# Values estimated by a neural network for known or invented materials

compound, space group, case, theory, remark, result
C14H9Cl2N, P-1, -, ML-r2SCAN+rVV10, -, shear modulus 5.0 GPa
CaGeSiO5, C2/c, Cl substituting for O (Cl_{O}), ML-HSE06 hybrid DFT, further charges may be stable, transition level above valence band (0/-1) 5.11 eV
glassy HfO2-ZrO2-Al2O3 (molar ratio 67.7:28.1:4.2), -, -, ML-r2SCAN with HSE06's shift, a learned potential made the glass; this method failed a lab check, estimated Tauc gap 5.32 eV
SrTeO4 (strontium tellurate), I4_1/a, -, ML-r2SCAN meta-GGA, -, hole mass 8.3 m_e
Au(111) on La2O3(0001) (A-type sesquioxide structure), -, -, ML-r2SCAN+rVV10, this method failed a lab check, work of separation 0.76 J/m²
Mg4Fe3Hf2, Fmmm, -, ML-r2SCAN meta-GGA, -, plasma frequency 3.45 eV
silver niobate/strontium titanate heterostructure grown on KTa0.5Sb0.5O3(001), -, -, an ML model of a dielectric-dependent hybrid with spin–orbit coupling, this method failed a lab check, hole barrier from the first layer into the second 0.50 eV
interface between ruthenium aluminide (110) and strontium molybdate (001) (scheelite structure), -, -, ML-r2SCAN+rVV10, this method failed a lab check, work of separation 0.93 J/m²
RhLaV2O8, I-4m2, -, ML-HSE06 hybrid DFT, -, electronic permittivity 4.69
InAgTeSe(100) surface, Pna2_1, -, ML-r2SCAN+rVV10, -, ionization energy 5.54 eV
Sn2CdBeAs4, I-4, Ge substituting for As (Ge_{As}), ML-r2SCAN+rVV10 with HSE06 band edges, further charges may be stable, transition level above valence band (0/-1) 0.11 eV
Ga6InCa2(11-20) surface, P-3m1, -, ML-r2SCAN meta-GGA, -, adsorption energy of F by r2SCAN -1.86 eV
ordered Rb2Se0.5S0.5, P4/mmm, -, ML-rev-vdW-DF2, -, formation energy -1.12 eV/atom
hexagonal molybdenum mononitride (10-10)/RbGaTe2(110) [I-42d], -, -, ML-r2SCAN+rVV10, this method failed a lab check, work of separation 1.03 J/m²
Sr2SnSiAs4, I-4, -, ML-r2SCAN+rVV10, -, shear modulus 15.3 GPa
VCrAl, I4mm, -, ML-r2SCAN meta-GGA, -, electronic permittivity 23.1